NiAu3O6 (space group P3121) by ML-r2SCAN+U → m*_DOS (electrons) 4.1 mₑ
Sc8InGa2N11 (space group P2_1/c) by ML-r2SCAN, of the electrons alone, at long wavelengths → refractive index n 2.93
Ca4Sb2O (space group I4/mmm) by ML-DFT-HSE06 → electronic polarizability volume 28.0 Å³ per formula unit
Be2Al7Cd2IrO16 (space group R3) by ML-HSE06, on the structure from r2SCAN+U, of the electrons alone, at long wavelengths → birefringence 0.034
ordered ZnGe0.5Si0.5As2 (space group I-4) by ML-r2SCAN shifted to the HSE06 gap → direct-transition absorption onset at α = 10 × 10⁴ cm⁻¹ 2.33 eV
K7SrBi2B15O30 (space group R32) by ML-DFT-r2SCAN → energy of zero-point lattice vibrations 101 meV atom⁻¹
Hf6Mg5Ag (space group Cmmm) by ML-DFT-r2SCAN → volume-specific absorption cross-section σ_abs/V of a small sphere in H₂O (700–1350 nm) 4.46 μm²/μm³
CsKNaH3 (space group P21/m) by ML-r2SCAN shifted to the HSE06 gap + spin-orbit coupling → real refractive index (589 nm) 1.71